Machine-learning estimates, not calculations

- zinc-blende BAs, I-on-As substitution with Cl on the As sublattice as its nearest neighbour: estimated HSE06 binding energy (positive if they attract) (Fermi level at the conduction band's bottom) 0.63 eV
- α-quartz SiO2, complex of a Mg_Si substitution and Nb at a Si site: ML-HSE06 (remark: shallow levels aren't counted) +1/0 ionization level above the VBM 1.98 eV